# ML estimates for real and hypothetical materials (not simulated directly)

monoclinic Sc2Pt2In3Al (No. 8) was studied in ML-r²SCAN, quasi-harmonic to first order, where its r²SCAN orientation-averaged coefficient of linear thermal expansion at 300 K equals 11.7 ppm/°C.
trigonal Cu2VRu3 (No. 164) was studied in ML-r²SCAN, quasi-harmonic to first order, where its r²SCAN orientation-averaged coefficient of linear thermal expansion at 300 K equals 9.0 ppm/°C.
cubic Co21Ga2B6 (No. 225) was studied in ML-DFT (r2SCAN), where its average linear thermal expansion coefficient at 300 K equals 12.8 ppm/°C.
orthorhombic Y2Cu3Ir5 (No. 72) was studied in ML-r²SCAN, quasi-harmonic to first order, where its r²SCAN orientation-averaged coefficient of linear thermal expansion at 300 K equals 8.5 ppm/°C.